{"compound": "Cu3BTe3Se6O24", "space_group": "P-1", "system": "Cl-for-O substitution (Cl_O)", "method": "ML-HSE06", "remark": "further charges may be stable", "(+/0) level relative to the valence band maximum [eV]": 2.1}
{"compound": "Mn(H2PO2)2", "space_group": "R-3", "method": "ML-r2SCAN", "E_f [eV/atom]": -1.3}
{"compound": "La2Sc4Zn2Cr3AuC3", "space_group": "P4/mmm", "method": "ML-r2SCAN", "Drude plasma frequency [eV]": 2.3}
{"compound": "Rb2Li14Fe7CoO16", "space_group": "C2/m", "method": "ML-HSE06", "remark": "without LO-TO splitting", "highest optical phonon frequency at Γ [cm^-1]": 710}
{"compound": "BaSrRuWO8", "space_group": "P1", "method": "ML-r²SCAN and HSE06", "total (electronic + ionic) dielectric constant": 13}
{"compound": "BSi", "space_group": "Fm-3m", "system": "(100) surface", "method": "ML-r²SCAN+rVV10", "workfunction [eV]": 4.8}
{"compound": "AgYMnO4", "space_group": "Pnma", "method": "ML-r²SCAN+U", "me* [m0]": 1.8}
{"compound": "La4Ge2SeS", "space_group": "P2/m", "method": "ML-r2SCAN", "Drude plasma frequency [eV]": 1.5}
{"compound": "UOCl4", "space_group": "I4/m", "method": "ML-r²SCAN+rVV10", "shear modulus of elasticity [GPa]": 9}
{"compound": "HfNi2Ga contact on O-terminated diamond (111)", "method": "ML-r2SCAN", "interface energy per unit area [J/m2]": -5.3}
{"compound": "Be3Ga2Si6O18", "space_group": "C222", "method": "ML-r2SCAN", "mh* [m0]": 6}
{"compound": "PdBi2–single-layer BiOBr interface", "method": "ML-r²SCAN+rVV10 with HSE06 band edges", "remark": "this method failed a lab check", "n-type Schottky barrier [eV]": -0.4}
{"compound": "CoGa contact on β-Ga2O3 (100)", "method": "ML-r2SCAN", "interface energy per unit area [J/m2]": 1.3}
{"compound": "SnTe2", "space_group": "Pca21", "system": "Te vacancy", "method": "ML-HSE06", "remark": "further charges may be stable", "(+/0) level relative to the valence band maximum [eV]": 0.1}
{"compound": "stack with a mixed oxide of cesium (75%) and titanium (25%) between amorphous SiO2 and amorphous HfO2", "method": "ML-r2SCAN", "remark": "a learned potential made the glass; this method failed a lab check; the HfO2 is largely crystalline", "threshold voltage shift ΔVth [V]": -1.72}
{"compound": "MgS0.1875Se0.8125–Al0.0625Ga0.9375As0.0625Sb0.9375 heterointerface, coherently strained to (001)-oriented InP", "method": "ML-HSE06 with spin–orbit coupling", "remark": "this method failed a lab check", "conduction band offset of Al0.0625Ga0.9375As0.0625Sb0.9375 with respect to MgS0.1875Se0.8125 [eV]": -0.1}